Estimated by a model fitted to DFT

ML-r²SCAN+rVV10 predicts that a film of tetragonal TiAl(001) on cubic CuI(110) (remark: this method failed a lab check: work of separation) has a W_sep of 1.97 J/m^2. ML-r²SCAN+rVV10 gives a film of hexagonal Co(0001) on tetragonal NbGa3(101) a W_sep of 3.38 J/m^2. ML-r²SCAN+rVV10 gives a film of cubic Pd(100) on tetragonal Cr5B3(101) a W_sep of 4.92 J/m^2. ML-r²SCAN+rVV10 predicts that a film of hexagonal TiB2(10-12) on cubic Pd3Sn(110) has a W_sep of 3.86 J/m^2. ML-r²SCAN+rVV10 gives a film of W(110) [Im-3m] on hexagonal MgB2(10-11) a W_sep of 4.4 J/m^2. ML-r²SCAN+rVV10 gives P4/mmm CoPt(101) on F-43m ZnSe(111)B (remark: this method failed a lab check: work of separation) a W_sep of 1.31 J/m^2. ML-r²SCAN+rVV10 predicts that a film of hexagonal Tc(10-10) on cubic Ti3InN(100) has a W_sep of 4.24 J/m^2. ML-r²SCAN+rVV10 gives a film of cubic V3Sn(100) on hexagonal BaAgSb(10-10) (remark: this method failed a lab check: work of separation) a W_sep of 1.45 J/m^2. ML-r²SCAN+rVV10 gives a film of cubic InP(110) on orthorhombic Ca2Ga2O5(010) a W_sep of 0.9 J/m^2. ML-r²SCAN+rVV10 predicts that a film of cubic YIr2(110) on rhombohedral NaScO2(10-14) (remark: this method failed a lab check: work of separation) has a W_sep of 1.14 J/m^2. ML-r²SCAN+rVV10 gives R-3m Bi(01-12) on Im-3m Na(100) a W_sep of 0.86 J/m^2. ML-r²SCAN+rVV10 predicts that a film of tetragonal LaOF(100) on cubic PbF2(110) has a W_sep of 1.47 J/m^2. ML-r²SCAN+rVV10 gives Cr(110) on MnP-structured PtSi(210) (remark: this method has passed no lab check, and failed one on pairs that react) a W_sep of 3.27 J/m^2. ML-r²SCAN+rVV10 predicts that a film of hexagonal BaAg5(11-21) on cubic LaMg3(100) has a W_sep of 1.75 J/m^2. ML-r²SCAN+rVV10 predicts that a film of cubic LaBi(100) on cubic Mo3Si(110) has a W_sep of 2.19 J/m^2. ML-r²SCAN+rVV10 predicts that a film of rhombohedral Pt2Te3(0001) on trigonal SrMg2Sb2(0001) (remark: this method failed a lab check: work of separation) has a W_sep of 0.45 J/m^2.